Rough figures, taken from calculations and perturbed at random

approximate HSE06 gives the nearest-neighbour configuration of one Si atom in place of a host Hf atom and Ti on the Hf sublattice in m-HfO2 a charge-neutral pair binding energy of 0.53 eV.